InBiTe3 [#160], (01-18)-oriented surface / ML-r2SCAN+D4 / surface energy: 0.33 J/m2
amorphous In0.9Be0.1O1.45 on GaN / ML-r2SCAN with hybrid band edges (remark: a learned potential made the glass; this method failed a lab check) / electron barrier: -1.51 eV
LaAlO3/Y0.5La0.5LuO3 heterojunction, coherently strained to (001)-oriented Ca0.5Pb0.5Sn0.5Ti0.5O3 / an ML model of a dielectric-dependent hybrid with spin–orbit coupling (remark: this method failed a lab check) / electron barrier from the first layer into the second: 1.44 eV
LiB(IO3)4 [#2] / ML-r2SCAN and r2SCAN+rVV10 / static permittivity: 11.6
ZnSe/GaP0.4375As0.5625 heterojunction, coherently strained to (001)-oriented GaAs / ML-HSE06 with spin–orbit coupling (remark: this method failed a lab check) / hole barrier from the first layer into the second: -0.76 eV
Ge0.6875Si0.3125/Ga0.25Al0.75As heterojunction, coherently strained to (001)-oriented Si / ML-HSE06 with spin–orbit coupling (remark: this method failed a lab check) / electron barrier from the first layer into the second: 0.00 eV
La [#194], dilute-limit Ba incorporation / ML-r²SCAN / heat of solution from its element: 0.49 eV
Zr5TaC4 [#12], (110)-oriented surface / ML-r²SCAN / surface energy: 2.10 J/m2
Ra3V4O13 [#194] / ML-r²SCAN / hole mass: 6.4 m_e
Ta2Cr2C3 [#166] / ML-r²SCAN / estimated band gap: 0.00 eV
LaRhO3(100) on a CeO2(110) substrate, coincidence cell 2 / ML-r2SCAN+rVV10 with HSE06 band edges / valence offset (film less substrate): 1.33 eV
a-Ga40Se34Te26 / ML-r2SCAN with HSE06's shift (remark: a learned potential made the glass; this method failed a lab check) / estimated Tauc gap: 1.30 eV